Surrogate-model predictions for real and hypothetical materials

crystal  symmetry  system  functional  remark  result
trigonal CoGa₃Sc₈N₁₂  P3m1  -  ML-r2SCAN meta-GGA  -  compression modulus 195 GPa
trigonal TlSrUBr₆  P-31c  -  ML-r2SCAN+U+rVV10  -  effective mass of holes 24.4 m₀
1L-WSi₂N₄ supported on Ti₃C₂Cl₂  -  -  ML-r2SCAN+rVV10 with HSE06 band edges  this method failed a lab check  electron Schottky barrier 1.90 eV
tetragonal BaMg₂Ir₂  I4/mmm  -  ML-r2SCAN meta-GGA  -  shear elastic modulus 33.0 GPa
a-Al₀.₇Si₀.₃O₁.₂N₀.₃/1L-MoS₂ heterojunction  -  -  ML-r2SCAN with hybrid band edges  a learned potential made the glass; this method failed a lab check  conduction band offset (barrier for electrons) 2.21 eV
triclinic BaCoGeAsS₄  P-1  -  ML-r2SCAN meta-GGA  -  predicted band gap E_g 1.34 eV
Cd(0001) on YAlO3(001) (orthorhombic perovskite structure)  -  -  ML-r2SCAN+rVV10 with HSE06 band edges  -  electron Schottky barrier 3.31 eV
tetragonal GeO₂  P4₂/mnm  oxygen vacancy diffusion, path: the easiest  ML-r2SCAN on a learned potential's paths  -  activation barrier for hopping 1.77 eV